Estimates, from a fitted model

Columns: ML-estimated coefficient of thermal conductivity [W/(m K)]; ML-estimated maximum zone-centre phonon frequency [cm^-1]; ML-estimated melting point [K]; ML-estimated volume per atom [Å³/atom]
CuCo0.6Sn1.4S4 = 1.04, 359, 1055, 19.56
Cu2O0.5S0.5 = 2.19, 556, 1368, 14.00
Tl0.55Ag0.2Au0.2InTe2 = 0.433, 183, 906, 32.1
Ba3GaSb3 (P21/c) = 0.88, 185, 1340, 37.6
Ho(NaO)3 = 3.40, 533, 1562, 14.38
Cd0.95Mg0.05In2Te4 = 1.18, 201, 1049, 34.4
Zn3MnO5 = 3.17, 653, 1531, 10.49
Nd3ErCa4O10 = 1.43, 632, 2189, 14.83
NiInZr = 13.2, 235, 1480, 17.81
Nb0.25P0.75Te2 = 1.18, 387, 811, 29.4
NiNdSb = 6.1, 197, 1587, 22.1
AuSrP = 2.52, 223, 1497, 22.8
Li3Ga3As4 = 4.65, 370, 1224, 19.66
LuFeK2F8 = 2.19, 570, 1106, 15.13
AlNbFe2 (Fm-3m) = 20.0, 353, 1963, 12.96
BiYTe3 = 0.92, 163, 1305, 33.0